These calculated values have been blurred a little, so none is exact

| crystal | space group | system | method | remark | result |
|---|---|---|---|---|---|
| GaP | F-43m | interstitial Cl atoms with charge +1, zinc-blende | approximate HSE06 | - | migration enthalpy (in all three dimensions) 1.13 eV |
| rhombohedral LaAlO3 | - | vacant O site beside an O vacancy | approximate HSE06 | - | binding energy for v_O(+1) + v_O(+1) → v_O–v_O(+2) 0.08 eV |
| hexagonal BN | - | B_N-C_N pair | approximate HSE06 | - | transition level for -1/-2 relative to the VBM 5.08 eV |
| hexagonal GaN | - | cadmium substituting for gallium paired with phosphorus replacing a nitrogen atom | approximate HSE06 | Cd_Ga–P_N(+5) can rearrange into a lower defect; Cd_Ga–P_N(+5) may not be converged; Cd_Ga–P_N can rearrange into a lower defect | binding energy (positive if they attract) (Cd_Ga(+1) + P_N(+1) + 3 h⁺ → Cd_Ga–P_N(+5)) 3.04 eV |